Surrogate-model predictions

{"compound": "alpha-alumina", "space_group": "R3̄c", "system": "pair made of aluminum-site phosphorus and carbon in an interstitial position", "method": "ML-estimated HSE06", "Eb for Fermi energy at the valence band edge (energy cost of separating the pair) [eV]": -2.79}
{"compound": "baddeleyite (zirconia)", "system": "pair made of zirconium-site lanthanum and zirconium-site rhenium", "method": "estimated HSE06", "Eb for neutral defects (energy cost of separating the pair) [eV]": 3.36}
{"compound": "m-hafnium oxide", "system": "pair made of lithium in an interstitial position and nitrogen in an interstitial position", "method": "ML-HSE06", "Eb for Liᵢ⁺ + Nᵢ²⁺ -> (Liᵢ–Nᵢ)³⁺ (energy cost of separating the pair) [eV]": -0.17}
{"compound": "alpha-quartz SiO2", "space_group": "P3221", "system": "Be on Si's site next to interstitial Li", "method": "surrogate HSE06", "Eb for Be_Si²⁻ + Liᵢ⁺ -> (Be_Si–Liᵢ)⁻ (energy cost of separating the pair) [eV]": 3.12}
{"compound": "β-gallium oxide", "system": "pair made of gallium-site calcium and oxygen-site tellurium", "method": "ML-estimated HSE06", "Eb for Ca_Ga⁻ + Te_O²⁺ -> (Ca_Ga–Te_O)⁺ (energy cost of separating the pair) [eV]": 1.26}